Estimates from a network trained on simulations for known or invented materials (not simulated directly)

Compound, Symmetry, System, Functional, Remark, Result
C5H5BBrNO2, "P2_1/c, no. 14", -, ML-r2SCAN+rVV10, -, me* 5.6 m_0
LaScO3/SrGeO3 on LaScO3(001), -, -, an ML model of a dielectric-dependent hybrid+SOC, this method failed a lab check, hole barrier from LaScO3 into SrGeO3 -0.24 eV
"melt-quenched amorphous Ga–Ge–Se (12 at.% Ga, 62 at.% Ge and 26 at.% Se)", -, -, ML-r2SCAN with HSE06's shift, a learned potential made the glass; this method failed a lab check, predicted optical gap E_opt from Tauc extrapolation 0.62 eV
AgOCN, Pnnm, -, ML-r2SCAN meta-GGA, -, me* 0.93 m_0
"melt-quenched amorphous indium silicon magnesium oxide (Si/(In+Si+Mg) = 0.08, Mg/(In+Si+Mg) = 0.06)", -, -, ML-r2SCAN meta-GGA, a learned potential made the glass, static dielectric constant 15.0
La2Zn3Ga6(21-31), "P-62m, no. 189", -, ML-DFT (PBEsol), -, work function 3.90 eV
Ca2P2S6, "P2_1/c, no. 14", point defect N_S, ML-r2SCAN with HSE06 band edges, further charges may be stable, (0/-) CTL above the VBM 1.11 eV
Hg3TeS2(010), "C2, no. 5", -, ML-r2SCAN meta-GGA, -, VBM depth below vacuum 5.79 eV